Estimates, from a fitted model

compound | ML-estimated highest phonon frequency [meV]
Ba2FeGe3 (Fddd): 32.7
InGa3N4O12: 168
PdBr4: 34.7
Ca2NiTeS6: 50.8
LaPd3P2: 41.6
Nb4Cr3C2S8: 74.2
Na2PdO6: 103
RbGeNO: 118
SiSn2: 43.6
Ba6Cr2W4N2O29: 159
Zr6Sn3W2: 31.8
KAgCa2N2: 73.3
RbCoC2: 214
Hg2O: 55.1
FeSb9P2O29: 131
CsFeSiO4: 129
DyGa2Si2: 44.9
Mn0.0092Fe0.9108O: 52.6
Na2Ta3Br9: 33.6
Al0.5Sc0.5I3: 44.7
hafnium tetrabromide (HfBr4): 32.2
Be0.85Zn0.15Al1.9917Cr0.0067Fe0.0016O4: 114
strontium magnesium tantalate (Sr3MgTa2O9): 106
ZnFeCoO4 (Imma): 83.0
Mn3WS6: 52.6
NiC12: 189
KNa2ScF6 (Fm-3m): 69.0
NaCrClO3: 113
Sr0.8Ca0.2PtGe3: 29.6
AuO: 73.6
Ba2ZnBr2O2: 57.8
YbPdO3: 73.5